Estimates, from a fitted model

Columns: ML-estimated isotropic shear modulus [GPa]; ML-estimated volume per atom [Å³]; ML-estimated polycrystalline bulk modulus [GPa]; ML-estimated heat conductivity [W/m·K]; ML-estimated linear thermal expansion coefficient [10⁻⁶ K⁻¹]
TiMoNi = 73 14.29 203 14.1 9
TiMnNb = 58 15.60 169 17.4 9
NiAuF5 = 20 13.35 28.7 2.00 20
K3Na2Sn4F13 = 13 17.83 23.5 0.94 28
Tl4Ni3 = 27 18.71 77 20.1 19
KAl3Ge2O9 = 44 13.42 77 3.62 7.4
Sc3Ta2 = 37 21.7 89 11.3 8
GeMn8Si7 = 100 12.17 161 5.2 12